Approximate values from a learned model for materials that may not exist (not first-principles results):

crystal; symmetry; functional; result
Sn2WO5; P21/c; ML-r²SCAN; estimated lowest direct energy gap with spin–orbit effects 2.3 eV
C26H28N6O4Se2; P-1; ML-r²SCAN; non-SOC r2SCAN band gap 2.2 eV